Surrogate-model predictions for possibly hypothetical materials:

P-6m2 WN(0001) on P42/mnm MgTa2O6(100) by ML-r2SCAN+rVV10 with HSE06 band edges (remark: this method failed a lab check) => electron barrier 0.82 eV
ScPt₃(100) contact to Ag₂BaS₂(0001) by ML-r2SCAN+rVV10 with HSE06 band edges (remark: this method failed a lab check) => electron barrier 0.32 eV
TiN(100) contact to TlBr(100) by ML-r2SCAN+rVV10 with HSE06 band edges (remark: this method failed a lab check) => electron barrier -0.36 eV
LaMg₂(110) contact to CaSnF₆(011̄2) by ML-r2SCAN+rVV10 with HSE06 band edges (remark: this method failed a lab check) => electron barrier 0.35 eV
Pm-3m RuAl(110) on Pmc21 ScAlN2(110) [wurtzite (10-10)] by ML-r2SCAN+rVV10 with HSE06 band edges (remark: this method failed a lab check) => electron barrier 2.14 eV
TaS₂(0001) contact to BaTe₂(112) by ML-r2SCAN+rVV10 with HSE06 band edges (remark: this method failed a lab check) => electron barrier 1.15 eV
Y₄C₅(110) contact to MgF₂(110) by ML-r2SCAN+rVV10 with HSE06 band edges (remark: this method failed a lab check) => electron barrier 1.91 eV
Fm-3m Au(111) on R-3m RbLuSe2(11-20), fit 2 by ML-r2SCAN+rVV10 with HSE06 band edges (remark: this method failed a lab check) => electron barrier 1.34 eV
ZrPtGe(100) contact to SrO(100) by ML-r2SCAN+rVV10 with HSE06 band edges (remark: this method failed a lab check) => electron barrier 0.43 eV
Ni₃P(110) contact to PbF₂(111) by ML-r2SCAN+rVV10 with HSE06 band edges (remark: this method failed a lab check) => electron barrier 2.11 eV
Na(110) contact to Ba₂HfS₄(001) by ML-r2SCAN+rVV10 with HSE06 band edges (remark: this method failed a lab check) => electron barrier -0.69 eV
Pm-3n V3Sb(111) on Pnma SrZnO2(101) by ML-r2SCAN+rVV10 with HSE06 band edges (remark: this method failed a lab check) => electron barrier 0.40 eV
Zn(0001) contact to SrS(100) by ML-r2SCAN+rVV10 with HSE06 band edges (remark: this method failed a lab check) => electron barrier 1.14 eV
Fm-3m Co2FeSi(110) on C2/c BiVO4(010) by ML-r2SCAN+rVV10 with HSE06 band edges (remark: this method failed a lab check) => electron barrier 0.42 eV
P42/nmc Nb4O5(100) on Cmcm InVO4(011) by ML-r2SCAN+rVV10 with HSE06 band edges (remark: this method failed a lab check) => electron barrier 0.91 eV
Mo₂N(001) contact to CaCN₂(011̄2) by ML-r2SCAN+rVV10 with HSE06 band edges (remark: this method failed a lab check) => electron barrier 1.89 eV
Pm-3m Ti3AlC(100) on P212121 As2O5(100) by ML-r2SCAN+rVV10 with HSE06 band edges (remark: this method failed a lab check) => electron barrier 0.01 eV
YMg(100) contact to BaWO₄(001) by ML-r2SCAN+rVV10 with HSE06 band edges (remark: this method failed a lab check) => electron barrier 0.81 eV
Fm-3m Ac(111) on P41212 MgAs4(100) by ML-r2SCAN+rVV10 with HSE06 band edges (remark: this method failed a lab check) => electron barrier 0.60 eV
InTe(100) contact to CaZn₂As₂(0001) by ML-r2SCAN+rVV10 with HSE06 band edges (remark: this method failed a lab check) => electron barrier 1.17 eV
Pd₇Se₄(100) contact to hexagonal GaN(112̄0) by ML-r2SCAN+rVV10 with HSE06 band edges (remark: this method failed a lab check) => electron barrier 1.56 eV
Fm-3m YSb(100) on I-42d MgGeAs2(001) by ML-r2SCAN+rVV10 with HSE06 band edges (remark: this method failed a lab check) => electron barrier 1.03 eV
PtCoO₂(011̄2) contact to SrSiO₃(101̄) by ML-r2SCAN+rVV10 with HSE06 band edges (remark: this method failed a lab check) => electron barrier 2.68 eV
Er(101̄0) contact to ZnSiN₂(120) by ML-r2SCAN+rVV10 with HSE06 band edges (remark: this method failed a lab check; 4f levels left out) => electron barrier 2.17 eV
YMg(110) contact to Ba₂PCl(101̄4) by ML-r2SCAN+rVV10 with HSE06 band edges (remark: this method failed a lab check) => electron barrier 0.07 eV
FeNi₃(100) contact to AlNbO₄(110) by ML-r2SCAN+rVV10 with HSE06 band edges (remark: this method failed a lab check) => electron barrier 1.15 eV
P6/mmm NdGa2(10-11) on Fm-3m CaO(100) by ML-r2SCAN+rVV10 with HSE06 band edges (remark: this method failed a lab check; 4f levels left out) => electron barrier 1.94 eV
PtAl(111) contact to CaWO₄(112) by ML-r2SCAN+rVV10 with HSE06 band edges (remark: this method failed a lab check) => electron barrier 1.01 eV
P63/m Nb3Te4(10-10) on P63mc AlN(11-20) by ML-r2SCAN+rVV10 with HSE06 band edges (remark: this method failed a lab check) => electron barrier 2.67 eV
BaAg₅(0001) contact to Sb₂Te₃(0001) by ML-r2SCAN+rVV10 with HSE06 band edges (remark: this method failed a lab check) => electron barrier -0.28 eV
TiRe(100) contact to GaAsO₄(011̄2) by ML-r2SCAN+rVV10 with HSE06 band edges (remark: this method failed a lab check) => electron barrier 0.65 eV
NiAl(110) contact to ScVO₄(110) by ML-r2SCAN+rVV10 with HSE06 band edges (remark: this method failed a lab check) => electron barrier 0.34 eV